According to ML-r2SCAN, W2TiPt3 (space group I-43m, no. 217) has a plasma frequency of 3.29 eV.
At the ML-r2SCAN+rVV10 level, the (110) facet of Pd7HfSb2 (space group I4/mmm, no. 139) shows a work function of 4.70 eV.
At the ML-r2SCAN with HSE06's shift level, a-Ga0.14Sb0.16Te0.7 (remark: a learned potential made the glass; this method failed a lab check) shows an estimated Tauc gap of 0.67 eV.
According to ML-r2SCAN, Al2Mg10Ca (space group Fmmm, no. 69) has a shear modulus of 27.4 GPa.
At the ML-r2SCAN level, ScYO2Se (space group P21/m, no. 11) (temperature: 300 K) shows an isotopically pure lattice thermal conductivity of 7.9 W/(m K).
According to ML-r2SCAN+rVV10, KCl(100) grown on CuGaSe2(110) (remark: this method failed a lab check) has a work of separation of 0.21 J/m².
According to ML-r2SCAN with HSE06 band edges, a Mg-on-Bi substitution in α-dibismuth trimolybdenum dodecaoxide (Δμ at the growth limit of lowest defect ΔHf) (remark: further charges may be stable) has a formation energy with Fermi level in mid gap of 1.37 eV.
At the ML-HSE06 level, the (010) facet of ruthenium tetracarbonyl (space group Ibam, no. 72) (from the bulk band edges) shows an ionization energy of 6.41 eV.